Task: estimate the ML-r²SCAN result for the (210) surface of Fe2RhGe (F-43m).
Answer: surface energy σ 1.9 J/m²

Q: What does ML-r²SCAN give for Au3 Co1 La3 Ni2 (P-62m, no. 189)?
A: The predicted Eg is 0.0 eV.

Q: What does ML-r²SCAN+rVV10 give for amorphous calcium aluminum oxide (Ca0.6Al0.4O1.2) (remark: a learned potential made the glass)?
A: The ρ is 2.9 g/cm3.

Q: What does ML-r²SCAN give for Cu1 In1 S1 Te1 (Cc, no. 9)?
A: The B0 is 59 GPa.

Q: What does ML-HSE06 + spin-orbit coupling give for the AlP/Al0.25Ga0.75As interface on a (110) Ge substrate (remark: this method failed a lab check)?
A: The band offset CBM(Al0.25Ga0.75As) − CBM(AlP) is 0.4 eV.

Q: What does ML-r²SCAN+rVV10 give for 1L-InSe/Ag(111)?
A: The work per unit area to rigidly separate the interface is 0.6 J/m².

Q: What does ML-r²SCAN give for a (0001) slab of Al3 Co1 Zr2 (P63/mmc, no. 194)?
A: The WF is 3.6 eV.

Task: estimate the ML-r²SCAN with hybrid band edges result for amorphous Si1O0.8N0.8 on InP (remark: a learned potential made the glass; this method failed a lab check).
Answer: band offset CBM(Si1O0.8N0.8) − CBM(InP) 3.6 eV

Q: What does ML-r²SCAN+U give for MnPdRuO6 (C2/c)?
A: The enthalpy of formation is -1.2 eV/atom.

Q: What does ML-HSE give for a P-on-H antisite in C2H5O5P (P212121, no. 19) (remark: further charges may be stable)?
A: The (0/+) level relative to the valence band maximum is 2.2 eV.

Task: estimate the ML-r²SCAN+rVV10 result for Cu and Pt on each other's sites in CuPt2InSe4 (Cm) (charge: 0).
Answer: swap energy ΔE_swap for two nearby atoms 0.3 eV

Q: What does ML-r²SCAN give for the (10-14) surface of Zr4C3 (R-3m)?
A: The surface energy σ is 1.9 J/m².